compound & symmetry & system & functional & result \\
\hline
zirconium platinum arsenide ZrPt$_{5}$As & P4mm, tetragonal & - & ML-DFT (r2SCAN) & energy of formation -0.7 eV per atom \\
calcium ruthenium arsenide Ca$_{5}$Ru$_{19}$As$_{12}$ & P$\bar{6}$2m, hexagonal & (10$\bar{1}$0)-oriented surface & ML-DFT (r2SCAN) & adsorption energy of H by r2SCAN -1.0 eV \\